Estimated by a model fitted to DFT

crystal & functional & ideal work of separation [J/m^2] \\
\hline
tetragonal Cr$_5$B$_3$(112)/orthorhombic YSi(010) & estimated r2SCAN+rVV10 & 3 \\